Predictions of a model fitted to DFT for real and hypothetical materials (not first-principles results):

crystal & space group & functional & imaginary part of the dielectric constant due to interband transitions at 3 eV \\
\hline
Nb$_3$Mo$_8$In & No. 160 & ML-r²SCAN & 24.2 \\
TiZr3 & P21/m & ML-r²SCAN & 16.2 \\
V$_2$Ni$_3$Ru & No. 65 & ML-r²SCAN & 25.5 \\
Tb$_3$Sc$_7$Ga$_2$B$_2$ & No. 71 & ML-r²SCAN & 11.6 \\
Rh$_8$Ba & No. 139 & ML-r²SCAN & 13.4 \\
Ca3Zn9Ir2 & Immm & ML-r²SCAN & 8.8 \\
In8CoNiBi2 & P-1 & ML-r²SCAN & 16.7 \\
CaScAu2 & Fm-3m & ML-r²SCAN & 6.79 \\
Ag$_3$SeBr$_5$F$_3$ & No. 119 & ML-r²SCAN & 1.85 \\
ScVB$_3$ & No. 63 & ML-r²SCAN & 14.2 \\
Ti$_6$VIn & No. 166 & ML-r²SCAN & 16.8 \\
TaIrAl & P-62m & ML-r²SCAN & 19.5 \\